According to ML-r2SCAN+rVV10, Hf(0001) [P63/mmc]/Co2Si(101) [Pnma] (remark: this method failed a lab check) has a work of separation of 5.2 J/m².
According to ML-HSE06+D3, Re3ZrSe4O4 [F-43m, #216] has an estimated band gap of 1.0 eV.